# ML estimates for known or invented materials (not simulated directly)

ML-r2SCAN run on ordered Cd₀.₈Zn₀.₂Te₀.₄Se₀.₆ in R3m finished: volume = 30 Å³/atom
ML-r2SCAN run on Ir₃Ga₄Zn₁₂Hf₉ in Cmc2₁ finished: volume = 16 Å³/atom